Rough figures, taken from calculations and perturbed at random

Task: estimate the approximate HSE06 result for F migration by the interstitial mechanism in TiO2 (P42/mnm) (rutile, charge -1) (remark: In r2SCAN a form with the displaced host atom further from the guest, or the host further rearranged, lies up to 0.2 eV below the lowest compact form).
Answer: migration energy along [0 0 1] 0.56 eV